Estimated by a model fitted to DFT

{"compound": "NbIr(110)/Ti₃AlC₂(0001)", "method": "estimated r2SCAN+rVV10", "interface separation energy [J/m2]": 4.99}
{"compound": "LaCuO₃(112̄0)/ThNi₂(101̄1)", "method": "estimated r2SCAN+rVV10", "interface separation energy [J/m2]": 4.29}
{"compound": "NbIr(101)/Ta₄N₅(001)", "method": "estimated r2SCAN+rVV10", "interface separation energy [J/m2]": 3.24}
{"compound": "LaSb(100)/NiB(010)", "method": "estimated r2SCAN+rVV10", "interface separation energy [J/m2]": 1.74}
{"compound": "CrO₂(100)/NaBr(100)", "method": "estimated r2SCAN+rVV10", "remark": "this method failed a lab check: work of separation", "interface separation energy [J/m2]": 0.41}
{"compound": "MoC(101̄0)/MoN(101̄1)", "method": "estimated r2SCAN+rVV10", "interface separation energy [J/m2]": 4.18}
{"compound": "Na(100)/BaMoO₃(100)", "method": "estimated r2SCAN+rVV10", "interface separation energy [J/m2]": 1.37}
{"compound": "HgIn(011̄2)/FeAl₆(001)", "method": "estimated r2SCAN+rVV10", "interface separation energy [J/m2]": 1.63}
{"compound": "YPt₃(100)/ScAs(100)", "method": "estimated r2SCAN+rVV10", "interface separation energy [J/m2]": 2.72}
{"compound": "LiZn(110)/Zr(101̄0)", "method": "estimated r2SCAN+rVV10", "interface separation energy [J/m2]": 2.35}
{"compound": "Mo₂N(001)/SiB₃(100)", "method": "estimated r2SCAN+rVV10", "remark": "this method failed a lab check: work of separation", "interface separation energy [J/m2]": 3.64}
{"compound": "Cd(0001) bonded to Mo₂N(100)", "method": "estimated r2SCAN+rVV10", "remark": "this method has passed no lab check, and failed one on pairs that react", "work of interfacial separation per unit area [J/m2]": 1.84}
{"compound": "RuAl(100)/CaCN₂(112̄0)", "method": "estimated r2SCAN+rVV10", "remark": "this method failed a lab check: work of separation", "interface separation energy [J/m2]": 1.55}
{"compound": "PrMg(111)/SrTl(111)", "method": "estimated r2SCAN+rVV10", "interface separation energy [J/m2]": 1.99}
{"compound": "Ho(0001)/Ni₂In₃(011̄1)", "method": "estimated r2SCAN+rVV10", "interface separation energy [J/m2]": 2.71}
{"compound": "Sr₂B₂O₅(001)/CuGaS₂(110)", "method": "estimated r2SCAN+rVV10", "interface separation energy [J/m2]": 0.95}
{"compound": "YCo₅(101̄0)/V₃Sb(100)", "method": "estimated r2SCAN+rVV10", "interface separation energy [J/m2]": 4.54}
{"compound": "TaMoN(001)/Ni₃Se₂(101̄1)", "method": "estimated r2SCAN+rVV10", "interface separation energy [J/m2]": 1.48}
{"compound": "Ag(110)/LuRh₂(100)", "method": "estimated r2SCAN+rVV10", "interface separation energy [J/m2]": 2.81}
{"compound": "BaSnO₃(110)/Li₂AgSb(110)", "method": "estimated r2SCAN+rVV10", "interface separation energy [J/m2]": 1.35}
{"compound": "I4/m Hf5Te4(110) on P4/nmm Ta2Se(001)", "method": "estimated r2SCAN+rVV10", "interface separation energy [J/m2]": 0.57}
{"compound": "Li(100)/ThNi₂(0001)", "method": "estimated r2SCAN+rVV10", "interface separation energy [J/m2]": 2.41}
{"compound": "MgB₂(0001)/Cu₃Au(111)", "method": "estimated r2SCAN+rVV10", "interface separation energy [J/m2]": 3.51}
{"compound": "P63/mmc Ru(10-10) on I41/a BaAu2O4(110)", "method": "estimated r2SCAN+rVV10", "remark": "this method failed a lab check: work of separation", "interface separation energy [J/m2]": 2.4}
{"compound": "Fm-3m Co2MnAl(110) on Fd-3m SrPd2(111)", "method": "estimated r2SCAN+rVV10", "interface separation energy [J/m2]": 2.32}
{"compound": "Ca₄As₂O(001)/OsAs₂(101)", "method": "estimated r2SCAN+rVV10", "interface separation energy [J/m2]": 1.23}
{"compound": "Fm-3m HoTe(100) on P63/mmc WS2(0001)", "method": "estimated r2SCAN+rVV10", "remark": "this method failed a lab check: work of separation", "interface separation energy [J/m2]": 0.57}
{"compound": "V₃Ge(110)/tetragonal MoO₂(100)", "method": "estimated r2SCAN+rVV10", "interface separation energy [J/m2]": 3.77}
{"compound": "ZrS(001)/BaAg₅(101̄0)", "method": "estimated r2SCAN+rVV10", "interface separation energy [J/m2]": 0.9}
{"compound": "TiSb₂(112)/DyH₂(111)", "method": "estimated r2SCAN+rVV10", "interface separation energy [J/m2]": 1.71}
{"compound": "Cu₂GeTe₃(010)/Cs₂SnCl₆(110)", "method": "estimated r2SCAN+rVV10", "remark": "this method failed a lab check: work of separation", "interface separation energy [J/m2]": 0.16}
{"compound": "Ni₃S₂(101̄1)/MoSe₂(0001)", "method": "estimated r2SCAN+rVV10", "remark": "this method failed a lab check: work of separation", "interface separation energy [J/m2]": 0.48}